Values estimated by a neural network for known or invented materials (not calculations).

formula  space group  theory  cohesive energy [eV/atom]
Ni6RuPt5  Pmmm  ML-r2SCAN  5.28
manganese monogermanide  P63/mmc  ML-r2SCAN  3.63
Ta2VFe22Cu  C222  ML-r2SCAN  4.89
Cs2ScZrO4  P2/m  ML-r2SCAN  5.64
Pr2C2Te  P4/mmm  ML-r2SCAN  5.98
YAl4SiNi3Pd2  P6/mmm  ML-r2SCAN  4.86
Zn3SO6  P63/mcm  ML-r2SCAN  3.87
HfPd6Ge  Cmmm  ML-r2SCAN  4.99